Please note that all values here are machine-learned estimates of the indicated method's results, not actual calculations or measurements. Some random noise has been added.

Method: ML-predicted HSE06; property: incremental interstitial binding energy; structure: the complex formed when the C_i defect joins a vacancy with one S on neighbouring lattice sites in Ge (Fd-3m) (remark: all defects neutral); value: 3.3 eV.
This section concerns a substitutional Al atom at the YGe (CrB type)/Ge(001) interface (remark: an idealized interface), whose best-site segregation energy (interface minus semiconductor interior) in ML-predicted r2SCAN is -1.0 eV.
For the Nb_i defect at the buried interface of Hf3Rh5-covered Ge(001) (remark: an idealized interface), we find the ML-predicted r2SCAN interface segregation energy to be -2.6 eV.
The ML-predicted r2SCAN functional places the segregation energy (best interface site versus semiconductor bulk, negative values favour pile-up) for the amorphous Hf0.6Mg0.4O1.6/Si(001) interface with the Zn interstitial (remark: an idealized interface; a learned potential made the glass) at about -1.40 eV.
For the Au(001)/B-ended aluminium diboride-type NbB2(0001) junction incorporating B at 6.0 atoms per nm² (remark: not checked against measurements), the ML-predicted r2SCAN film-substrate work of separation (including relaxation, with the impurity remaining on the surface where it is more stable) is about 1.4 J/m2.
The pairwise binding energy obtained with ML-predicted HSE06 for a pair of adjacent defects in monoclinic ZrO2 comprising a single B atom replacing Zr and an interstitial Pt atom (remark: all defects neutral) is about 5.00 eV.
The ML-predicted HSE06 prediction for the interstitial detachment energy (cost of moving the added interstitial far from the cluster, all species neutral) of a vacant site bordered by four S in substitutional positions in Ge after capturing an interstitial Zr atom is 3.2 eV.
For the 1NN complex of substitutional S on the Se site with the Al-on-Mo substitution in monolayer MoSe2, the ML-predicted HSE06 pair binding strength (energy by which the neutral pair lies below its separate neutral constituents) is about 0.4 eV.
Applied to a complex of one vacancy and one Si and three Te on adjoining lattice sites in Ge, ML-predicted HSE06 gives the total neutral-cluster binding energy as 6.9 eV.
In this work, the binding energy (separated minus paired, all defects neutral) for the first-neighbour pair formed by the Br-on-As substitution and the Au_i defect in BAs at the ML-predicted HSE06 level is 2.3 eV.
